At the ML-r2SCAN+rVV10 level, SiTe (silicon monotelluride) [Cmc2_1] shows a κ_L (avg., isotopically pure, 300 K, r2SCAN-BTE) of 9.7 W/m-K. At the ML-r2SCAN+rVV10 level, C10H12AgSi7O3 [P-1] shows a hole mass of 4.8 m_e. According to ML-r2SCAN+U, Sr2YCrO6 [Fm-3m] has a hole mass of 2.89 m_e. According to ML-r2SCAN and r2SCAN+rVV10, Na2W3S4 [I-4m2] has a static ε_r of 13.2.